# Learned estimates of DFT results for possibly hypothetical materials (not calculations)

The (0001) surface of La7ScO12 [R-3] was studied in ML-r²SCAN, where its VBM depth below vacuum equals 4.47 eV. Ga4GeSe4(100) surface [Pa-3, #205] was studied in ML-r²SCAN, where its VBM depth below vacuum equals 5.66 eV.